The numbers that follow are not calculations or measurements: all are machine-learned estimates of what the specified method would give. Some random noise has been added.

According to estimated r2SCAN, the minimum segregation energy (interface minus semiconductor interior, at the most favourable site) for Sb occupying one Si site at an interface site in the amorphous Ba0.8La0.2O1.1/Si(001) stack (remark: an idealized interface; a learned potential made the glass) equals 0.04 eV.
The estimated HSE06 value of the total neutral-cluster binding energy for a vacancy whose nearest neighbours include three Te and one Bi in Ge (Fd-3m) is 8.5 eV.
In this work, the segregation energy (negative when the best interface site is more stable than a site inside the semiconductor) for the Sb_Si substitutional defect at an interface site in the Hf5Ge3/SiGe(001) stack (remark: an idealized interface) at the estimated r2SCAN level is -0.94 eV.
Evaluating the neutral complex binding energy for an interstitial Ag atom and interstitial Au side by side in zinc-blende GaSb with estimated HSE06 gives 0.6 eV.
For the incremental interstitial binding energy of silicon containing an extra Nb atom between lattice sites attached to a vacancy decorated with one As on adjacent substitutional sites (remark: all defects neutral), estimated HSE06 yields 2.7 eV.
Checked the estimated r2SCAN work of separation (relaxed separated slabs minus the joined interface, per unit area, with the impurity on its preferred side) for a film of Au(111) on fluorite-type SrF2(111) with a sheet density of 2.0e14 Cl atoms per cm² at the interface (remark: not checked against measurements) and got about 0.3 J/m2.
Estimated r2SCAN+rVV10 | W(110) on fluorite-type CaF2(111) with Cr at an areal density of 11.8 nm^-2 trapped beneath the film (remark: this method failed a lab check: a work of adhesion's change between two substrates) | relaxed work of separation (cost per unit area of detaching the film, with the impurity on the more favourable face) | 1.2 J/m2
Estimated neutral-pair binding energy for substitutional Se on the Si site as a nearest neighbour of an extra Hf atom between lattice sites in SiGe, ordered as zinc blende (the real alloy is random) (estimated HSE06): 1.3 eV.
The estimated r2SCAN+rVV10 relaxed separation energy per unit area for Ag(111) bonded to Co2Si-type Ni2Si(210) with 8.1 atoms of F per square nanometre in between (remark: this method has passed no lab check, and failed one on pairs that react) is 0.75 J/m².
With the estimated r2SCAN functional, the interfacial work of separation for N-ended TaN(10-12) (tungsten carbide structure) coated with Cu(001), with H at a coverage of 0.68 ML at the boundary (remark: not checked against measurements) works out to about 1.02 J/m².
[estimated HSE06] The binding energy (drop in energy from two distant neutral defects to one neutral pair) for the first-neighbour pair formed by a single Au interstitial and Cl on the O sublattice in hexagonal La2O3 is 2.71 eV.
If estimated HSE06 is used for a defect pair in SiGe with Ta substituting for Ge next to an interstitial Cu atom, the resulting binding energy (drop in energy from two distant neutral defects to one neutral pair) is about 1.1 eV.
